Machine-learning estimates, not calculations

crystal & method & remark & result \\
\hline
Pb(111) on Ta-ended TaN(0001) (tungsten carbide structure) & estimated r²SCAN+rVV10 & this method has passed no lab check, and failed one on pairs that react & work of separation (WoS) 2.97 J m⁻² \\
CrGeTe$_3$ (0001)/Cs$_2$GeF$_6$ (111) junction & estimated r²SCAN+rVV10 & - & work of interfacial separation 0.18 J m⁻² \\
film of Be (0001) on HfSi (210) (FeB structure) & estimated r²SCAN+rVV10 & this method has passed no lab check, and failed one on pairs that react & work of separation (WoS) 2.8 J m⁻² \\
YAg (110)/ZrB$_2$ (11$\bar{2}$0) junction & estimated r²SCAN+rVV10 & - & work of interfacial separation 2.97 J m⁻² \\